| crystal | symmetry | functional | remark | result |
|---|---|---|---|---|
| trigonal Sr3Mn2HfO9 | No. 164 | ML-r²SCAN+U | - | electron effective mass 0.77 m0 |
| amorphous Si40Ta26Al25Sr9 oxide | - | ML-r2SCAN meta-GGA | a learned potential made the glass | formation energy per atom (ΔE_f) -3.02 eV per atom |
| MgVCo2O6 | P-1 | ML-HSE06 hybrid DFT | - | estimated E_g 2.58 eV |
| BaCu2P2S6 | P-1 | ML-r2SCAN meta-GGA | - | ε_∞ 5.75 |